Machine-learning estimates, not calculations

- α-Co2Si(101) deposited on 3C-Ag(110): ML-predicted r²SCAN+rVV10 separation work 2.7 J/m²
- tetragonal HfSiS(001) deposited on rhombohedral SrSn2As2(0001): ML-predicted r²SCAN+rVV10 separation work 0.45 J/m²
- tetragonal BaHI(001) deposited on cubic BaZrO3(100): ML-predicted r²SCAN+rVV10 separation work 0.26 J/m²
- monoclinic InTaO4(110) deposited on β-BaCu4S3(010): ML-predicted r²SCAN+rVV10 separation work 1.25 J/m²
- Pbam Ca2SnO4(010) on Fm-3m RbCl(100): ML-predicted r²SCAN+rVV10 separation work 0.67 J/m²
- P-6m2 ZrTe(10-10) on P63/mmc SrAgP(10-10): ML-predicted r²SCAN+rVV10 (remark: this method failed a lab check: work of separation) separation work 0.57 J/m²
- hexagonal ScB2(11-20) deposited on bct In(101): ML-predicted r²SCAN+rVV10 separation work 2.07 J/m²
- Fm-3m Ir(111) on Pn-3m Ag2O(110): ML-predicted r²SCAN+rVV10 (remark: this method failed a lab check: work of separation) separation work 2.4 J/m²
- B2 SmRh(111) deposited on tetragonal TaO2(100): ML-predicted r²SCAN+rVV10 separation work 2.2 J/m²
- L12 VRh3(100) deposited on trigonal SnS2(0001): ML-predicted r²SCAN+rVV10 (remark: this method failed a lab check: work of separation) separation work 3.34 J/m²
- berlinite-structured GaPO4(01−12)/Y(0001) interface: ML-predicted r²SCAN+rVV10 (remark: this method failed a lab check: a work of adhesion's change between two substrates) ideal work of separation (W_sep) 2.79 J/m²
- Pa-3 PdSb2(111) on P63/mmc Be(0001): ML-predicted r²SCAN+rVV10 separation work 2.36 J/m²